These calculated values have been blurred a little, so none is exact

HZO (Pc), F_O-Va_Zr associate, alloy in an ordered configuration / approximate HSE06 hybrid DFT (remark: the host may rearrange around F_O–v_Zr(0); F_O–v_Zr can rearrange into a lower defect; v_Zr(0) can rearrange into a lower defect; the host may rearrange around v_Zr(0); v_Zr can rearrange into a lower defect) / pairing energy (energy cost of separating the pair) for neutral pair from neutral constituents: 4.71 eV
4H-silicon carbide, O_C-P_Si associate / approximate HSE06 hybrid DFT / pairing energy (energy cost of separating the pair) for O_C⁰ + P_Si¹⁺ -> (O_C-P_Si)¹⁺: 0.96 eV
baddeleyite-type hafnia, S_O-Cu_i associate / approximate HSE06 hybrid DFT (remark: a level of S_O–Cu_i may be missing) / pairing energy (energy cost of separating the pair) for S_O⁰ + Cu_i¹⁺ -> (S_O-Cu_i)¹⁺: 0.54 eV
diamond cubic silicon (Fd-3m), Pt_Si-Sb_Si associate / approximate HSE06 hybrid DFT / pairing energy (energy cost of separating the pair) for Pt_Si⁰ + Sb_Si¹⁺ -> (Pt_Si-Sb_Si)¹⁺: 0.06 eV
IGZO (P2/m), Si_Ga-Si_Ga associate, alloy in an ordered configuration / approximate HSE06 hybrid DFT / pairing energy (energy cost of separating the pair) for Si_Ga¹⁺ + Si_Ga¹⁺ -> (Si_Ga-Si_Ga)²⁺: 0.12 eV
wurtzite gallium nitride, Cd_Ga-H_i associate / approximate HSE06 hybrid DFT / pairing energy (energy cost of separating the pair) for Cd_Ga¹⁻ + H_i¹⁺ -> (Cd_Ga-H_i)⁰: 1.26 eV
monoclinic gallium(III) oxide, Hf_Ga-O_i associate / approximate HSE06 hybrid DFT / pairing energy (energy cost of separating the pair) for Hf_Ga¹⁺ + O_i¹⁺ -> (Hf_Ga-O_i)²⁺: -0.15 eV